# Output of a DFT surrogate

ML-r2SCAN run on orthorhombic Ru3Ti4 [Immm] finished: reflectance (λ = 450 nm) = 58.3 %